Estimates for ideal, clean interfaces

We ran estimated r²SCAN+rVV10 on Fe(110) on top of Li(100) and found that its W_sep is 2.45 J/m^2.
We ran estimated r²SCAN+rVV10 on Fdd2 PdF4(010) on P-3m1 Hf2N2S(01-11) and found that its W_sep is 2.08 J/m^2.
When WN(0001) on top of AlSb(110) is calculated with estimated r²SCAN+rVV10 (remark: this method failed a lab check: work of separation), the W_sep is 2.82 J/m^2.
When Nb(111) on top of RuB2(100) is calculated with estimated r²SCAN+rVV10, the W_sep is 4.43 J/m^2.
We ran estimated r²SCAN+rVV10 on Cu2SnTe3(010) on top of Hf3Si2(110) and found that its W_sep is 2.72 J/m^2.
We ran estimated r²SCAN+rVV10 on NiAl(110) on ScB2(10−11) (aluminium diboride structure) (remark: this method has passed no lab check, and failed one on pairs that react) and found that its W_sep is 3.06 J/m^2.
We ran estimated r²SCAN+rVV10 on Fm-3m Ni(111) on Cmcm Hf3AlN(010) and found that its W_sep is 4.79 J/m^2.
We ran estimated r²SCAN+rVV10 on NiO(100) on top of NaI(100) and found that its W_sep is 0.38 J/m^2.
When TiSi2(001) (Fddd) on top of Ta4N5(100) is calculated with estimated r²SCAN+rVV10, the W_sep is 2.73 J/m^2.
We ran estimated r²SCAN+rVV10 on TaSi2(10-11) on top of rhombohedral InSe(0001) (remark: this method failed a lab check: work of separation) and found that its W_sep is 0.54 J/m^2.
When Ta(111) on top of TiAl(001) is calculated with estimated r²SCAN+rVV10, the W_sep is 4.22 J/m^2.
When Ta3AlC2(0001) on top of AlB2(0001) is calculated with estimated r²SCAN+rVV10, the W_sep is 6.67 J/m^2.
We ran estimated r²SCAN+rVV10 on BeF2(01-11) on top of Na2S(110) and found that its W_sep is 1.33 J/m^2.
We ran estimated r²SCAN+rVV10 on BaAg5(0001) on top of AlTi4N3(0001) and found that its W_sep is 3.12 J/m^2.
We ran estimated r²SCAN+rVV10 on Na(110) on MoSi-ended Mo3Si(001) (A15 structure) (remark: this method has passed no lab check, and failed one on pairs that react) and found that its W_sep is 1.52 J/m^2.
When LaSe(100) on top of tetragonal YSi2(101) is calculated with estimated r²SCAN+rVV10, the W_sep is 1.33 J/m^2.
We ran estimated r²SCAN+rVV10 on Th(111) on top of VB2(10-11) and found that its W_sep is 3.21 J/m^2.
When CuGaO2(01-12) on top of BaBiO3(010) is calculated with estimated r²SCAN+rVV10, the W_sep is 1.13 J/m^2.
When Al(110) on top of YPO4(110) is calculated with estimated r²SCAN+rVV10 (remark: this method failed a lab check: work of separation), the W_sep is 0.76 J/m^2.
We ran estimated r²SCAN+rVV10 on SrSi6N8(100) on top of Sr4As2O(001) and found that its W_sep is 2 J/m^2.
We ran estimated r²SCAN+rVV10 on ZrB2(0001) on top of MgCl2(0001) (remark: this method failed a lab check: work of separation) and found that its W_sep is 0.24 J/m^2.
When BaMg2P2(0001) on top of CsCuO(110) is calculated with estimated r²SCAN+rVV10, the W_sep is 0.45 J/m^2.
We ran estimated r²SCAN+rVV10 on PrMg(111) on top of monoclinic MoO2(100) and found that its W_sep is 3.32 J/m^2.
When Pd3S(111) on top of ScGe(010) is calculated with estimated r²SCAN+rVV10, the W_sep is 3.16 J/m^2.
When Ta5B6(010) on top of VP(10-10) is calculated with estimated r²SCAN+rVV10, the W_sep is 4.44 J/m^2.
We ran estimated r²SCAN+rVV10 on Ir(001) on TiAl-ended Ti3AlN(001) (antiperovskite structure) (remark: this method has passed no lab check, and failed one on pairs that react) and found that its W_sep is 5.56 J/m^2.
We ran estimated r²SCAN+rVV10 on MoP(10-11) on top of Dy(0001) and found that its W_sep is 3.67 J/m^2.
We ran estimated r²SCAN+rVV10 on Ti3O(10-10) on top of hexagonal GaN(10-10) (remark: this method failed a lab check: work of separation) and found that its W_sep is 3.19 J/m^2.
We ran estimated r²SCAN+rVV10 on NiAl(110) on top of LaCu2(10-11) and found that its W_sep is 2.54 J/m^2.
When V2AlC(0001) on top of V3Si(111) is calculated with estimated r²SCAN+rVV10, the W_sep is 4.72 J/m^2.
When Im-3m V(111) on Fm-3m PbS(100) is calculated with estimated r²SCAN+rVV10 (remark: this method failed a lab check: work of separation), the W_sep is 2.9 J/m^2.
We ran estimated r²SCAN+rVV10 on P63mc BeO(11-20) on R-3m NaHF2(11-20) and found that its W_sep is 0.77 J/m^2.